Estimates for ideal, clean interfaces

Crystal & Theory & Remark & Result \\
\hline
HoHg (111)/CuPN$_{2}$ (100) & surrogate r2SCAN+rVV10 & this method failed a lab check: work of separation & interface separation energy 3.77 J/m^2 \\
Fm-3m HfN(100) on I4/mcm RbN3(001) & surrogate r2SCAN+rVV10 & this method failed a lab check: work of separation & interface separation energy 0.95 J/m^2 \\
Sb (0001) in contact with B-terminated aluminium diboride-structured MgB$_{2}$ (0001) & surrogate r2SCAN+rVV10 & this method has passed no lab check, and failed one on pairs that react & work of interfacial separation per unit area 1.42 J/m^2 \\
YNi$_{2}$ (100)/Sr$_{3}$SnO (100) & surrogate r2SCAN+rVV10 & - & interface separation energy 2.34 J/m^2 \\
P4/mmm MnGa(001) on I4/mmm TaNi2(112) & surrogate r2SCAN+rVV10 & - & interface separation energy 4.32 J/m^2 \\
NdTe (100)/CdAs$_{2}$O$_{6}$ (10-12) & surrogate r2SCAN+rVV10 & this method failed a lab check: work of separation & interface separation energy 2.12 J/m^2 \\
Pnma Ir2Si(001) on P6/mmm YSi2(11-20) & surrogate r2SCAN+rVV10 & - & interface separation energy 3.42 J/m^2 \\
IrO$_{2}$ (110)/BaPd (111) & surrogate r2SCAN+rVV10 & - & interface separation energy 2.6 J/m^2 \\